| formula | symmetry | functional | remark | result |
|---|---|---|---|---|
| Nb$_5$Y(113) surface | Cmmm, orthorhombic | ML-r2SCAN | - | workfunction 3.93 eV |
| SrMg$_2$As$_2$(10-11) [P-3m1] on a TeO$_3$(01-12) [R-3c] substrate | - | ML-r²SCAN+rVV10 | this method failed a lab check | interface separation energy 2.73 J/m2 |
| CaHfGa$_2$ | P4/mmm, tetragonal | ML-PBEsol | - | E$_{form}$ -0.41 eV atom⁻¹ |
| Ni$_2$PdS$_4$ | C2/m, monoclinic | ML-r2SCAN | - | predicted E$_g$ 0.00 eV |